Note: every value here is a machine-learned estimate of the named method's result; none was calculated or measured. Some random noise has been added.

The predicted E_b (neutral pair from neutral constituents, > 0 is attractive) for interstitial Mo next to interstitial vanadium in diamond cubic Si (Fd-3m), using ML-predicted HSE06, is 0.7 eV.
The binding energy (positive if they attract) (between neutral defects) obtained with ML-predicted HSE06 for a defect pair of oxygen-site chlorine and oxygen-site phosphorus (Cl_O–P_O) in α-quartz GeO2 (P3121, no. 152) is 2.8 eV.
The value we adopt for the ML-predicted HSE06 complex binding energy for neutral pair from neutral constituents (isolated defects minus complex) of a carbon–gold defect pair (C_i–Au_Si) in zinc-blende Si0.5Ge0.5 (modeled as an ordered alloy) is 0.8 eV.
We report the ML-predicted HSE06 interstitial binding energy (relative to the existing neutral cluster and a distant neutral interstitial, positive if bound) for diamond cubic Si (Fd-3m) containing an extra Mn atom between lattice sites attached to a vacancy decorated with two N on adjacent substitutional sites as about 2.1 eV.
Note that the ML-predicted r2SCAN interfacial work of separation for PdCoO2(01-12) covered first with a sheet density of 1.2e15 B atoms per cm² and then with CuPd(110) (remark: not checked against measurements) is about 2.3 J/m^2.
Entry for a single vanadium interstitial at the plane of contact between a-TaYO4 and silicon(001) (remark: an idealized interface; a learned potential made the glass): ML-predicted r2SCAN interfacial segregation energy (energy at the preferred interface site, taking the semiconductor interior as zero) = about -0.2 eV.
The ML-predicted r2SCAN result for the dopant segregation energy of an interstitial vanadium atom at the SiGe(001) face beneath a layer of a-Dy2O3 (remark: an idealized interface; a learned potential made the glass) is -5.6 eV.
Evaluating the Eb (isolated defects minus complex) for neutral pair from neutral constituents for the (Mg(Ge)–Mo(i)) defect complex in Ge (germanium) with ML-predicted HSE06 gives about 1.6 eV.
Question: For an interface between calcium monosilicide and germanium(001) containing an interstitial Cl atom (remark: an idealized interface), what is the interface segregation energy (referenced to the dopant inside the semiconductor, negative if the best interface site attracts it) in ML-predicted r2SCAN? Answer: about -4.4 eV.
For a substitutional Se atom paired with a Cu interstitial in Si-I, we find the ML-predicted HSE06 binding energy (positive if they attract) (between neutral defects) to be 0.0 eV.
We report the ML-predicted HSE06 binding energy E_b (energy cost of separating the pair) for neutral defects for Agᵢ-Niᵢ in zinc blende silicon carbide as 1.78 eV.
Note that the ML-predicted HSE06 binding energy E_b for neutral defects (positive = bound) for Cu at an interstitial site paired with a substitutional Ru impurity in carbon (Fd-3m) is about 4.0 eV.
With the ML-predicted r2SCAN functional, the dopant segregation energy (positive if the dopant prefers the semiconductor interior to every interface site) for the Al_i defect at the interface that SiGe(001) forms with magnesium (remark: an idealized interface) works out to about -3.61 eV.
The ML-predicted HSE06 data give the trap binding energy (last interstitial only, all species neutral, positive if trapped) for an extra F atom between lattice sites trapped by the vacancy-dopant cluster Si3V in diamond-cubic Ge (Fd-3m) as 2.0 eV.
ML-predicted HSE06 predicts the E_b for neutral pair from neutral constituents (isolated defects minus complex) for Hf(Si)-S(Ge) in zinc blende SiGe (ordered mixed crystal) to be 1.6 eV.
The ML-predicted HSE06 data give the total binding energy for a monovacancy with two P and two Zn substituted in its first shell in Ge (remark: all defects neutral) as 5.06 eV.
Question: For lanthanum scandate (100) covered first with 9.8 atoms of N per square nanometre and then with tungsten(110) (remark: not checked against measurements), what is the relaxed work of separation in ML-predicted r2SCAN? Answer: 1.4 J/m^2.
The ML-predicted HSE06 functional places the binding energy (positive means attraction) for neutral pair from neutral constituents for substitutional Mn adjacent to a Li interstitial in diamond-cubic Ge at 1.69 eV.
